formula, theory, remark, work of separation with slabs frozen at the interface geometry [J m⁻²]
largely disordered LuY deposited on zirconia, ML-r2SCAN meta-GGA, a learned potential made the glass, 5.3
CuNi on amorphous ZrO2, ML-r2SCAN meta-GGA, a learned potential made the glass, 1.5
largely disordered LaZr deposited on alumina, ML-r2SCAN meta-GGA, a learned potential made the glass, 3.7
largely disordered Fe3Ba deposited on silica, ML-r2SCAN meta-GGA, a learned potential made the glass, 2.4